Estimates, from a fitted model

Columns: ML-estimated direct gap [eV]; ML-estimated bulk modulus [GPa]; ML-estimated volume per atom [Å³]; ML-estimated high-frequency dielectric constant; ML-estimated static dielectric constant
monoclinic Ni$_{0.85}$Cr$_{0.15}$WO$_4$ (P2/c) is 2.75, 170, 10.7, 5.0, 14
Ga2Te4.6Pt0.4 is 0.89, 36, 30, 12.5, 18
Co2C3N3 is 2.53, 79, 12.4, 5.8, 9
Si0.99Sn0.01 is 2.04, 90, 20, 11.9, 12
TlAg$_{10}$C$_6$ is 1.62, 79, 16.7, 7.8, 13
Si$_3$P$_3$C is 1.88, 90, 16.5, 8.9, 12
FePdS$_2$ is 0.94, 80, 17.9, 13.1, 15
cubic Cd$_2$Si (Fm$\bar{3}$m) is 1.14, 63, 22, 17.3, 22
TiPb2C8BrN13 is 3.33, 32, 15.4, 4.46, 17
Zn$_6$Si$_3$P$_4$S$_{22}$ is 3.71, 37, 21, 5.1, 8
Li$_6$MoN$_4$ is 3.58, 71, 10.0, 4.85, 12
CsCeCdTe$_3$ is 1.49, 17, 39, 5.3, 11
Al$_4$GeC$_4$ is 2.87, 170, 11.7, 7.2, 14
MgGe3As3 is 0.98, 47, 22, 14.7, 21
NaYTe$_2$ is 2.78, 31, 31, 6.5, 14
Re$_{0.01}$S$_2$Mo$_{0.99}$ is 1.82, 54, 17.6, 12.4, 12
Gd$_3$TaO$_7$ is 4.60, 140, 13.7, 4.44, 25
Cs$_2$AgBiI$_{5.2}$Br$_{0.8}$ is 2.03, 19, 42, 5.5, 13
Ge$_{0.945}$Sn$_{0.0072}$Si$_{0.046}$Pb$_{0.0018}$ is 0.86, 73, 23, 16.3, 16
Li$_2$Cu$_5$Mn$_4$O$_{14}$ is 1.36, 120, 9.9, 6.8, 13
SrNiS$_2$ is 0.84, 52, 20, 8.6, 17
Rb$_3$N is 0.94, 10, 44, 5.0, 8
SnDyAgSe$_3$ is 1.49, 49, 25, 9.8, 25